ML estimates

ML-DFT (r2SCAN) gives the ZrNi/Ga2AsSb(110) metal-semiconductor junction an interface energy of -0.03 J/m^2. an ML model of the study of a defect (r²SCAN, against HSE06's band edges) gives Lu on Ge's site in Ca3GeO in Pnma (remark: further charges may be stable) a defect formation energy at mid-gap under the most favorable growth conditions of 3.58 eV.